| Crystal | Symmetry | Functional | Width of the hyperbolic region [eV] |
|---|---|---|---|
| Y3AsSe2 | P-3m1 | ML-r2SCAN | 0.000 |
| DyPb4Ag5 | P4/mmm | ML-r2SCAN | 0.000 |
| SrPdTi2 | R-3m, rhombohedral | ML-r2SCAN | 0.000 |
| LaZrNi2As2 | P63/mmc, hexagonal | ML-r2SCAN | 0.000 |
| Ca2SiRh | Pmmm, orthorhombic | ML-r2SCAN | 0.350 |
| Re2OsSi3 | P3, trigonal | ML-r2SCAN | 0.000 |
| LaNbCu | Pmma, orthorhombic | ML-r2SCAN | 0.000 |
| La2Ba8As | Amm2 | ML-r2SCAN | 0.000 |